# Estimates from a network trained on simulations for materials that may not exist (not calculations)

We ran ML-r²SCAN with HSE06 band edges on the As(Ge) defect in Sr2Ge (Pnma) (remark: further charges may be stable) and found that its (0/1+) charge transition level above the VBM is 0.77 eV.

When S on Cu's site in Cs2Hf3Cu6Te4S6 (P4/nmm) is calculated with ML-r²SCAN with HSE06 band edges (remark: further charges may be stable), the (0/1+) charge transition level above the VBM is 0.22 eV.

We ran ML-DD-RSH-CAM on P vacancy in AlGa3P4 (P-43m) (remark: further charges may be stable) and found that its (0/1+) charge transition level above the VBM is 1.36 eV.

When the Mg(Na) defect in C4H6N11NaO2 (C2/c) is calculated with ML-DD-RSH-CAM (remark: further charges may be stable), the (0/1+) charge transition level above the VBM is 5.31 eV.

When P on Si's site in SiGe (F-43m) is calculated with ML-r²SCAN with HSE06 band edges (remark: further charges may be stable), the (0/1+) charge transition level above the VBM is 1.05 eV.

We ran ML-DD-RSH-CAM on the Ga(Zn) defect in kesterite SnZnCu2S4 (remark: further charges may be stable) and found that its (0/1+) charge transition level above the VBM is 1.83 eV.

We ran ML-r²SCAN with HSE06 band edges on the Ag(Fe) defect in FeAgAsS3 (P2_12_12_1) (remark: further charges may be stable) and found that its (0/1+) charge transition level above the VBM is 0.46 eV.

When the Sn(O) defect in SnP2O6 (P2_1/c) is calculated with ML-hybrid DFT (HSE06) (remark: further charges may be stable), the (0/1+) charge transition level above the VBM is 2.30 eV.